Formula & Symmetry & Theory & Result \\
\hline
SrCaCu4Al2 & P-6m2 & ML-r2SCAN meta-GGA & maximum ρλ over the transport axes 41 ×10⁻¹⁶ Ω m² \\
Zr$_2$V$_3$Ni intermetallic & P3m1 & ML-r2SCAN meta-GGA & shear-wave speed c$_s$ 2.7 km s⁻¹ \\
As$_6$Fe$_3$MnO$_{24}$Sb$_2$ & P1 & ML-r²SCAN+U & electron DOS effective mass 8 m_0 \\
La$_2$PtAu$_3$ intermetallic & Pmm2 & ML-r2SCAN meta-GGA & imaginary part of the interband dielectric function at 5 eV 7.1 \\